At the ML-r2SCAN level, RhW on top of HfSiO4 (remark: a learned potential made the glass) shows a unrelaxed work of separation of 1.2 J/m². According to ML-r2SCAN with HSE06 band edges, an Ac-site vacancy (V_{Ac}) in Ac2O2S (P-3m1) (in the growth that favours it most) (remark: further charges may be stable) has a formation energy with Fermi level in mid gap of 2.3 eV. At the ML-r2SCAN+rVV10 with HSE06 band edges level, monolayer WSSe (Se side down) on Os(0001) (remark: this method failed a lab check) shows an electron barrier of 1.0 eV. According to ML-HSE06, CoRu3 (P6_3/mmc) has an estimated band gap of 0.0 eV. According to ML-r2SCAN, a-Si0.66Sc0.34O1.54N0.19 (remark: a learned potential made the glass) has an estimated gap with tail states of 3.6 eV. According to ML-HSE06, the (001) facet of AgSiP3 (C2/m) (from the bulk band edges) has an ionization energy of 4.7 eV. At the ML-r2SCAN+rVV10 level, Be/Cd site exchange in HgCd2BeTe4 (I-42m) (charge: 0) shows an energy to exchange two nearby atoms of 0.1 eV. At the ML-r2SCAN+rVV10 level, monolayer α-In2Se3 (tetrahedral In down) in contact with Mo (110) shows a unrelaxed work of separation of 5.2 J/m². At the ML model of a dielectric-dependent hybrid + SOC level, β-Al0.25Ga1.75O3/β-Al0.5In0.5GaO3 on β-Ga2O3(010) (remark: this method failed a lab check) shows an electron barrier from the first layer into the second of -0.4 eV. According to ML-r2SCAN+rVV10 with HSE06 band edges, monolayer WSSe (S side down) on Au(111) (remark: this method failed a lab check) has an electron barrier of 0.6 eV. At the ML-r2SCAN level, amorphous SiO2/HfO2 with a mixed-oxide dipole layer (50% La, 50% Lu) (remark: a learned potential made the glass; this method failed a lab check; the HfO2 is largely crystalline) shows a threshold shift of -0.45 V. At the ML-r2SCAN+rVV10 with HSE06 band edges level, an orthorhombic NiSi (011)/orthorhombic LiC (112) stack (remark: this method failed a lab check) shows an electron barrier of 0.8 eV. At the ML-r2SCAN level, the (20-1) facet of Cu2NiO5 (C2/c) shows a surface energy of 0.8 J/m2. At the ML-r2SCAN level, the (010) facet of CaSi2Al2O8 (P-1) (from the bulk band edges) shows an ionization energy of 7.4 eV. According to ML-r2SCAN, Fe56Co35Zr9 metallic glass (remark: a learned potential made the glass) has a density of 7.9 g/cm³. According to ML-r2SCAN+rVV10, Cu/Dy site exchange in DyCu3S3 (R-3) (charge: 0) has an energy to exchange two nearby atoms of 2.4 eV. At the ML-r2SCAN level, Ac2Al9 (I4/mmm) shows an estimated band gap of 0.0 eV. At the ML-r2SCAN level, a neutral Hf vacancy in Hf5Bi3 (Pnma) (Hf-rich) shows a formation energy of 0.6 eV. At the ML-r2SCAN level, MgCdPd14Se4 (P-62m) shows a formation energy of -0.3 eV/atom. According to ML-r2SCAN, In/Y site exchange in YInF6 (R-3) (charge: 0) has an energy to exchange two nearby atoms of 0.7 eV. At the ML-r2SCAN+rVV10 level, a-B2O3-Ga2O3-SiO2-CaO (molar ratio 52.9:15.1:21.8:10.1) (remark: a learned potential made the glass) shows a formation energy of -2.5 eV/atom. At the ML-r2SCAN with HSE06's shift level, a-Ta2O5-ZnO (molar ratio 36.1:63.9) (remark: a learned potential made the glass; this method failed a lab check) shows an estimated Tauc gap of 4.6 eV. According to ML-r2SCAN with HSE06 band edges, an Y2Au contact to Ge (111) (remark: this method failed a lab check) has an electron barrier of 0.3 eV. According to ML-r2SCAN with HSE06's shift, a-Bi2O3-La2O3 (34 mol% La2O3, balance Bi2O3) (remark: a learned potential made the glass; this method failed a lab check) has an estimated Tauc gap of 3.1 eV. At the ML-r2SCAN+U+rVV10 level, K7RbCa8V8I6Cl42 (P-31c) shows an estimated band gap of 1.1 eV. According to ML-r2SCAN, amorphous Mo39Ni14Ti32Co15 (remark: a learned potential made the glass) has a formation energy of 0.0 eV/atom. At the ML-r2SCAN with hybrid band edges level, a monolayer MoS2 channel with a P2Si2O7 dielectric (remark: a learned potential made the glass; this method failed a lab check) shows an electron barrier of 3.2 eV. According to ML-r2SCAN, AcYH12Ir2 (P6_3mc) has a mean electron effective mass of 1.2 m_e. According to ML-r2SCAN, a neutral N-site vacancy (V_{N}) in Al3N2 (Immm) (N-rich) has a formation energy of 3.7 eV. At the ML-PBEsol+U level, Mg2CuRh3O8 (Cm) (remark: without LO-TO splitting) shows a highest zone-center phonon frequency of 623 cm-1. At the ML-HSE06 level, Li5Cl7 (P-1) shows an estimated band gap of 3.9 eV. According to ML-r2SCAN with HSE06 band edges, a Ga-site vacancy (V_{Ga}) in GaAlP2 (P-4m2) (in the growth that favours it most) (remark: further charges may be stable) has a formation energy with Fermi level in mid gap of 3.5 eV.